Estimates, from a fitted model

For each compound: ML-estimated energy gap [electronvolts]; ML-estimated Debye temperature [K]; ML-estimated highest Raman-active frequency [THz]
Sr2MgO2Cu2Se2 (space group I4/mmm) | 2.42 293 15.2
PbTe0.97S0.03 | 0.31 167 1.14
SiAg0.1Te1.9 (space group I-42d, No. 122) | 1.22 161 13.8
Cd3Ge2Na2S8 | 2.87 225 12.5
BaGa1.95Tl0.05SiS6 | 3.66 280 16.7
InSnBO4 (space group Pnma, No. 62) | 3.19 351 39.2
ScNa0.03SrCu0.97S3 | 2.20 332 10.1
Rb0.08K0.92YS2 | 4.00 323 8.51
Li2MoH2O3F4 | 4.66 343 58.9
Mg0.4Be0.6O | 8.95 1022 26.2
CsCu3B3I2O13 | 2.48 306 36.2
S0.95Se0.05 | 2.56 183 15.3
Na2Ti2Si3.4Ge0.6O13 | 3.75 623 32.3
TlNO2 | 2.55 159 36.6
HNdP2O6 | 6.52 377 54.1
Al0.9In0.1GaTe3 | 1.28 192 10.8
SeIN | 2.06 127 29.9
TlO | 1.43 164 13.3
TaFeGeO6 | 2.53 496 26.6
Al5P3Se2S | 2.40 359 14.8
RbGd3S5 | 2.56 242 9.78
CsErHgSe3 | 2.47 151 6.64
K1.17Rb0.08Bi7.25Pb3.5Se15 | 0.47 166 5.05
NaGa5Se8 | 2.61 217 9.11